IrLa<sub>3</sub>Ni<sub>2</sub>Zn<sub>3</sub>(21-31) surface (P-62m, hexagonal)
functional: ML-r2SCAN meta-GGA
electron work function: 3.0 eV

CoF<sub>5</sub>Ru(11-2) surface (C2/c, monoclinic), from the bulk band edges
functional: ML-HSE06 hybrid DFT
ionization potential: 7.2 eV

NiPt<sub>2</sub>Se<sub>6</sub> (Cmce, orthorhombic)
functional: ML-r2SCAN meta-GGA
G: 20 GPa

KLiZnTe2 (I-4m2)
functional: ML-DD-r²SCANH with spin-orbit coupling
predicted band gap: 2.7 eV

amorphous zirconium phosphorus lead oxide (P/(Zr+P+Pb) = 0.35, Pb/(Zr+P+Pb) = 0.16)
functional: ML-r2SCAN meta-GGA
remark: a learned potential made the glass
static relative permittivity: 14

MgSc4Ti6Ni4Ge2Pd (P4/mmm), (102) surface
functional: ML-DFT (PBEsol)
electron work function: 3.7 eV

amorphous SiSrON (34.7 at.% Si, 2.2 at.% Sr, 46.1 at.% O and 17 at.% N)
functional: an ML model of a learned potential
density: 2.6 g/cm3

largely disordered Ca on amorphous Al2O3 with 7 O/nm² between them
functional: ML-r2SCAN meta-GGA
remark: a learned potential made the glass
work of adhesion W<sub>ad</sub> for rigid separation: 2.5 J m-2

Ce<sub>3</sub>CsIn<sub>2</sub>Nb<sub>4</sub>Sc<sub>2</sub>Te<sub>11</sub> (P2<sub>1</sub>/m, monoclinic)
functional: ML-r²SCAN+rVV10
G: 22 GPa

CsNiCl3-type cesium cadmium bromide, point defect S<sub>Br</sub>
functional: ML-DD-RSH-CAM
remark: further charges may be stable
(+/0) level relative to the valence band maximum: 2.4 eV

Al<sub>0.6875</sub>Ga<sub>0.3125</sub>As<sub>0.6875</sub>P<sub>0.3125</sub>–Al<sub>0.6875</sub>Ga<sub>0.3125</sub>As<sub>0.9375</sub>Sb<sub>0.0625</sub> heterointerface (substrate: GaAs(001))
functional: ML-HSE06+SOC
remark: this method failed a lab check
conduction band lineup (Al<sub>0.6875</sub>Ga<sub>0.3125</sub>As<sub>0.9375</sub>Sb<sub>0.0625</sub> measured from Al<sub>0.6875</sub>Ga<sub>0.3125</sub>As<sub>0.6875</sub>P<sub>0.3125</sub>): 0.1 eV

In0.5625Ga0.4375As0.0625Sb0.9375/AlAs0.0625Sb0.9375 on GaSb(001)
functional: ML-HSE06+SOC
remark: this method failed a lab check
conduction band lineup (AlAs<sub>0.0625</sub>Sb<sub>0.9375</sub> measured from In<sub>0.5625</sub>Ga<sub>0.4375</sub>As<sub>0.0625</sub>Sb<sub>0.9375</sub>): 0.7 eV

BaMnSbO6 (P312)
functional: ML-r²SCAN+U
plasma frequency: 0.6 eV

largely disordered MgNi electrode on zirconia, with 4.5 interfacial O atoms per nm²
functional: ML-r2SCAN meta-GGA
remark: a learned potential made the glass
work of adhesion W<sub>ad</sub> for rigid separation: 4.0 J m-2

ErAs on AlN(0001)
functional: ML-r2SCAN meta-GGA
interfacial energy: 1.9 J m-2

Cu<sub>4</sub>MnZn<sub>3</sub> (I4/mmm, tetragonal)
functional: ML-r2SCAN meta-GGA
predicted band gap: 0.0 eV